Compound & Symmetry & Method & Spectral width of the hyperbolic regime [eV] \\
\hline
ScMnIn & P-62m & ML-r2SCAN & 0.00 \\
In₂AgPdRh₂ & R-3m & ML-r2SCAN & 0.00 \\